NaCoAsO$_{4}$ (space group No. 2) was studied in ML-r2SCAN+U, where its CBM effective mass equals 0.48 m0. Within ML-r2SCAN+rVV10, monolayer WSi2N4 on Ta(110) is found to have a work per unit area to rigidly separate the interface of 0.34 J/m2. Within ML-r2SCAN+rVV10, monoclinic Ni$_{3}$Sn$_{4}$ (001) with an orthorhombic PdSi (101) overlayer (remark: this method failed a lab check) is found to have an interfacial work of separation of 2.29 J/m2. Within ML-r2SCAN meta-GGA, the H-terminated diamond (100)/BePd interface is found to have an interfacial energy σ of 1.70 J/m2. Within ML-r2SCAN+rVV10, Fm-3m ErSb(100) on P4/nmm PrSF(001) (remark: this method failed a lab check) is found to have an interfacial work of separation of 0.83 J/m2. YIn on InGaP2(110) was studied in ML-r2SCAN meta-GGA, where its interfacial energy σ equals -0.85 J/m2. amorphous Si25As25S50 was studied in ML-HSE06 hybrid DFT (remark: a learned potential made the glass), where its estimated band gap excluding tail states equals 2.91 eV. Within ML-r2SCAN meta-GGA, CsLiSc₂Hf₄S₁₂ (space group Cm) is found to have an incompressibility of 25.6 GPa. BaSrMgWO$_{6}$ (space group No. 216) was studied in ML-r2SCAN meta-GGA, where its valence-band hole effective mass equals 2.05 m0. Within ML-r2SCAN meta-GGA, CsCuHfS$_{3}$ (space group No. 11) is found to have a static relative permittivity of 15.1. Within ML-HSE06 hybrid DFT, La on the Ca site in CaZn$_{2}$Sb$_{2}$ (space group No. 164) (remark: further charges may be stable) is found to have a charge-state transition level (+/0) referenced to the VBM of 0.44 eV. a-Se$_{0.43}$Ge$_{0.26}$Te$_{0.21}$Si$_{0.1}$ was studied in an ML model of a learned potential, where its dens. equals 4.28 g/cm^3. Within ML-r2SCAN meta-GGA, the (10-12) surface plane of AgBr (silver monobromide) (space group No. 186) is found to have a surface energy γ of 0.13 J/m2. NiSi on N-terminated diamond(111) was studied in ML-r2SCAN with HSE06 band edges (remark: this method failed a lab check), where its Schottky barrier height for electrons equals 0.94 eV. Within ML-r2SCAN meta-GGA, SrY$_{2}$CuO$_{5}$ (space group No. 62) (remark: without LO-TO splitting) is found to have a highest Γ-point phonon frequency of 617 cm^-1. The (0001) surface of Ti8Ta4Sn5Si8 (space group P-6m2) was studied in ML-r2SCAN meta-GGA, where its work function equals 4.89 eV. Within ML-r2SCAN+rVV10, C$_{22}$H$_{28}$Al$_{4}$O$_{6}$ (space group No. 2) is found to have a CBM effective mass of 6.0 m0. Within ML-r2SCAN+rVV10 with HSE06 band edges, Pm-3m CuAu3(111) on P-43m Cu3TaSe4(110) (remark: this method failed a lab check) is found to have a Schottky barrier height for electrons of 1.35 eV. La$_{2}$NbGePd (space group No. 149) was studied in ML-HSE06 hybrid DFT, where its estimated VBM–CBM gap equals 0.00 eV. Within ML-r2SCAN meta-GGA, Cu$_{3}$Pt$_{12}$Sn (space group No. 225) is found to have a plasma energy ħω_p of 4.75 eV. Within ML-HSE06 hybrid DFT, the (110) surface plane of MgO (magnesium monoxide) (space group No. 31) (from the bulk band edges) is found to have a VBM depth below vacuum of 6.49 eV. Sr3MgO4 (space group Pnnm) was studied in ML-HSE06 hybrid DFT, where its optical dielectric constant equals 3.29. Within an ML model of a dielectric-dependent hybrid with spin–orbit coupling, PbZr0.5Ti0.5O3/PbSnO3 on KNbO3(001) (remark: this method failed a lab check) is found to have a valence band offset (first layer relative to the second layer) of 0.45 eV. Within ML-HSE06 with spin–orbit coupling, the In$_{0.5}$Ga$_{0.5}$As$_{0.0625}$Sb$_{0.9375}$/AlSb heterojunction, (001) orientation, at the in-plane lattice constant of InAs$_{0.875}$P$_{0.125}$ (remark: this method failed a lab check) is found to have a valence band offset (first layer relative to the second layer) of 0.56 eV.